Formula, Theory, Remark, Work of separation per unit area [J/m2]
tetragonal iron platinum (101) on top of orthorhombic germanium selenide (100), ML-r2SCAN+rVV10, this method failed a lab check, 1.43
cubic lanthanum monotelluride (100) on top of cubic indium phosphide (100), ML-r2SCAN+rVV10, this method failed a lab check, 1.40
cubic niobium carbide (100) on top of trigonal gallium arsenate (0001), ML-r2SCAN+rVV10, this method failed a lab check, 1.42
I41/amd In2S3(001) on I4/mmm Sr2ZnN2(001), ML-r2SCAN+rVV10, this method failed a lab check, 1.11
"I41/a CaWO4(101) on Fm-3m Cu(110), fit 2", ML-r2SCAN+rVV10, this method failed a lab check, 0.97
cubic calcium(111) on top of cubic magnesium aluminate (111), ML-r2SCAN+rVV10, this method failed a lab check, 2.46
"tetragonal magnesium fluoride (100) on top of hexagonal nickel antimonide (10-10), fit 4", ML-r2SCAN+rVV10, this method failed a lab check, 0.26
silica(100) [I-42d] on top of rhombohedral copper aluminum oxide (01-12), ML-r2SCAN+rVV10, this method failed a lab check, 1.89
rhombohedral RbErS2(0001) on top of cubic silicon(111), ML-r2SCAN+rVV10, this method failed a lab check, 0.40
R-3m RbTmS2(0001) on I222 Ag2BaSnS4(010), ML-r2SCAN+rVV10, this method failed a lab check, 0.23
"rhombohedral lanthanum aluminate (01-12) on top of kesterite CZTS(001), fit 2", ML-r2SCAN+rVV10, this method failed a lab check, 1.55
I-42m NiSi3P4(102) on P42/mnm TiO2(101), ML-r2SCAN+rVV10, this method failed a lab check, 1.13
half-Heusler HoAuSn(110) on top of Ruddlesden-Popper Ca3Ti2O7(100), ML-r2SCAN+rVV10, this method failed a lab check, 1.24
F-43m ZnS(110) on P63/mmc C(0001), ML-r2SCAN+rVV10, this method failed a lab check, 0.27
cubic SrTl(100) on top of hexagonal tungsten diselenide (0001), ML-r2SCAN+rVV10, this method failed a lab check, 0.76
orthorhombic AlInN2(010) [wurtzite (10-10)] on top of cubic strontium sulfide (100), ML-r2SCAN+rVV10, this method failed a lab check, 0.83
fluorite calcium fluoride (110) on top of strontium magnesium niobate (0001) [P-3m1], ML-r2SCAN+rVV10, this method failed a lab check, 1.47
hexagonal nickel nitride (10-11) on top of cubic magnesium sulfide (100), ML-r2SCAN+rVV10, this method failed a lab check, 1.71
hexagonal hafnium(0001) on top of cubic iron disulfide (100), ML-r2SCAN+rVV10, this method failed a lab check, 3.60
"cubic bismuth stannate (110) on top of columbite magnesium niobate (110), fit 2", ML-r2SCAN+rVV10, this method failed a lab check, 1.25
cubic lithium sulfide (110) on top of tetragonal cadmium germanium arsenide (110), ML-r2SCAN+rVV10, this method failed a lab check, 0.90
cubic sodium chloride (100) on top of cubic ScAuSn(110), ML-r2SCAN+rVV10, this method failed a lab check, 0.50
tetragonal niobium arsenide (001) on top of tetragonal La2Pd2O5(110), ML-r2SCAN+rVV10, this method failed a lab check, 3.10
tetragonal pentamolybdenum trisilicide (110) on top of scheelite-type zirconium germanate (001), ML-r2SCAN+rVV10, this method failed a lab check, 1.75
hexagonal ruthenium(0001) on top of tetragonal Mo5Ge3(100), ML-r2SCAN+rVV10, this method failed a lab check, 4.00
rock-salt sodium iodide (100) on top of kesterite Cu2ZnGeTe4(001), ML-r2SCAN+rVV10, this method failed a lab check, 0.34
hexagonal cadmium sulfide (11-20) on top of X1-La2SiO5(010), ML-r2SCAN+rVV10, this method failed a lab check, 0.72
tetragonal zirconium trialuminide (101) on top of trigonal BaMg2As2(0001), ML-r2SCAN+rVV10, this method failed a lab check, 1.37
silica(100) [P41212] on top of D0a TaNi3(010), ML-r2SCAN+rVV10, this method failed a lab check, 3.23
cubic potassium magnesium fluoride (100) on top of trigonal MgBe2N2(0001), ML-r2SCAN+rVV10, this method failed a lab check, 0.89
hexagonal magnesium(0001) on top of pyrite-type platinum diarsenide (100), ML-r2SCAN+rVV10, this method failed a lab check, 1.85
L21 Co2FeAl(110) on top of hexagonal AuSn(0001), ML-r2SCAN+rVV10, this method failed a lab check, 2.62